Estimates for ideal, clean interfaces

trigonal MgCl2(0001) grown on zircon-type HfSiO4(101)
functional: estimated r²SCAN+rVV10
work per unit area to separate the interface into two free surfaces: 0.42 J/m²

R-3 CaSnO3(10-14) on Pna21 BiInO3(100)
functional: estimated r²SCAN+rVV10
work per unit area to separate the interface into two free surfaces: 1.88 J/m²